Estimates, from a fitted model

For each compound: ML-estimated c lattice parameter [nm]; ML-estimated bulk modulus [GPa]; ML-estimated formation enthalpy [eV/atom]; ML-estimated total thermal conductivity [W/(cm K)]; ML-estimated fusion temperature [K]
rhombohedral TlLaSe₂ (space group No. 166) = 2.40 35.9 -1.6 0.011 1500
hexagonal Ta₃Rh₇ (space group No. 186) = 0.87 266 -0.57 0.15 2100
rhombohedral Sn₂Ni₂S₂Rh (space group No. 166) = 1.55 100 -0.49 0.11 1100
hexagonal La₁₆Au₃Sn₁₀ (space group No. 189) = 0.68 55 -0.9 0.009 1600
tetragonal ScP₂Ga₄ (space group No. 139) = 1.75 72 -0.53 0.14 970
rhombohedral Pd₃In₂S₂ (space group No. 166) = 1.45 86 -0.58 0.12 1100
hexagonal Ba₃CaTi₂O₉ (space group No. 194) = 1.07 106 -3.3 0.019 2000
Ce2CoSb8 (space group P4/mmm) = 0.95 65 -0.58 0.041 1300
Te6NiSn2 (space group P-62m) = 0.63 35.3 -0.20 0.034 860
tetragonal SiSnSe (space group No. 129) = 0.89 53 -0.27 0.13 880
tetragonal Hf₀.₂₅Zr₀.₇₅As₁.₅₉Se₀.₃₉ (space group No. 129) = 0.97 115 -1.1 0.048 1700
rhombohedral Al₂Hg₃ (space group No. 166) = 1.35 60 -0.04 0.34 530
tetragonal HgInGaTe₄ (space group No. 121) = 1.20 30.2 -0.37 0.010 970
tetragonal Mn₃Nb (space group No. 139) = 0.81 141 -0.12 0.12 1700
tetragonal Li₁.₀₉Fe₀.₉₁OHSe (space group No. 129) = 1.14 42.2 -1.2 0.023 970
rhombohedral AgRuCl₆ (space group No. 148) = 1.67 21.9 -0.66 0.010 520